Estimated by a model fitted to DFT

P6/mmm YSi2(11-20) on Cmc21 Cs2S3(110)
functional: surrogate r2SCAN+rVV10
remark: this method failed a lab check: work of separation
work of separation (WoS): 0.51 J/m^2

MoP(0001) on Hf3AlN(001)
functional: surrogate r2SCAN+rVV10
work of separation (WoS): 4.7 J/m^2

Cr2AlC(10-10) on NbBO4(100)
functional: surrogate r2SCAN+rVV10
remark: this method failed a lab check: work of separation
work of separation (WoS): 1.15 J/m^2

HfMo2(100) on Ta(110)
functional: surrogate r2SCAN+rVV10
work of separation (WoS): 4.53 J/m^2

NdS2(100) on FeP2(101)
functional: surrogate r2SCAN+rVV10
work of separation (WoS): 1.51 J/m^2

NiSi(011) on Rh(100)
functional: surrogate r2SCAN+rVV10
work of separation (WoS): 4.8 J/m^2

Mo2B(101) on HfSi2(001)
functional: surrogate r2SCAN+rVV10
work of separation (WoS): 4.13 J/m^2

Co2MnSi(111) on CuAl(001)
functional: surrogate r2SCAN+rVV10
work of separation (WoS): 4.05 J/m^2

Nb5N6(0001) on LiGa(111)
functional: surrogate r2SCAN+rVV10
work of separation (WoS): 2.7 J/m^2

FeAl3Si2(001) on NbAu2(11-20)
functional: surrogate r2SCAN+rVV10
work of separation (WoS): 3.35 J/m^2

Fe(110) on MnBi(10-10)
functional: surrogate r2SCAN+rVV10
work of separation (WoS): 2.46 J/m^2

NbSi2(10-10) on MnPt(001)
functional: surrogate r2SCAN+rVV10
work of separation (WoS): 3.49 J/m^2

NaMgAs(101) on CaSe(100)
functional: surrogate r2SCAN+rVV10
work of separation (WoS): 0.87 J/m^2

tetragonal HfO2(101) on AlN(0001)B
functional: surrogate r2SCAN+rVV10
work of separation (WoS): 3.24 J/m^2

Cs2S3(110) on CdCl2(0001)
functional: surrogate r2SCAN+rVV10
work of separation (WoS): 0.19 J/m^2

Co2FeAl(110) on AuZn(110)
functional: surrogate r2SCAN+rVV10
work of separation (WoS): 3.08 J/m^2

Fm-3m LaP(100) on Fm-3m MnO(100)
functional: surrogate r2SCAN+rVV10
work of separation (WoS): 1.04 J/m^2

I41/amd Mo2N(100) on Pm-3m AuZn(111)
functional: surrogate r2SCAN+rVV10
work of separation (WoS): 2.68 J/m^2

AuSn4(001) on Nb3B2(100)
functional: surrogate r2SCAN+rVV10
work of separation (WoS): 2.74 J/m^2

ZrSiO4(110) on KCl(100)
functional: surrogate r2SCAN+rVV10
work of separation (WoS): 0.39 J/m^2

Os(10-10) on AuSn4(001)
functional: surrogate r2SCAN+rVV10
work of separation (WoS): 2.87 J/m^2

PdTe(10-10) on TaO2(110)
functional: surrogate r2SCAN+rVV10
work of separation (WoS): 0.9 J/m^2

PbClF(001) on RuS2(100)
functional: surrogate r2SCAN+rVV10
work of separation (WoS): 0.82 J/m^2

Be(0001) on N-ended Ti3AlN(111) (antiperovskite structure)
functional: surrogate r2SCAN+rVV10
remark: this method has passed no lab check, and failed one on pairs that react
interfacial cleavage energy: 3.23 J/m^2

Fe3Al(100) on NbB2(10-11)
functional: surrogate r2SCAN+rVV10
work of separation (WoS): 4.24 J/m^2

Li(110) on VSi-ended V3Si(001) (A15 structure)
functional: surrogate r2SCAN+rVV10
remark: this method has passed no lab check, and failed one on pairs that react
interfacial cleavage energy: 2.16 J/m^2

YbIn(110) on Hf3Si2(100)
functional: surrogate r2SCAN+rVV10
work of separation (WoS): 2.37 J/m^2

Pm-3m HoTl(110) on C2/m Y2Si2O7(110)
functional: surrogate r2SCAN+rVV10
remark: this method failed a lab check: work of separation
work of separation (WoS): 1.33 J/m^2

Ca(100) on LaTe(100)
functional: surrogate r2SCAN+rVV10
work of separation (WoS): 0.73 J/m^2

LaInO3(010)/Be(0001) interface
functional: surrogate r2SCAN+rVV10
remark: this method failed a lab check: a work of adhesion's change between two substrates
interfacial cleavage energy: 2.23 J/m^2

YCo5(11-21) on BaCu2Se2(001)
functional: surrogate r2SCAN+rVV10
remark: this method failed a lab check: work of separation
work of separation (WoS): 2.93 J/m^2

TaC(100) on MgF2(110)
functional: surrogate r2SCAN+rVV10
remark: this method failed a lab check: work of separation
work of separation (WoS): 0.9 J/m^2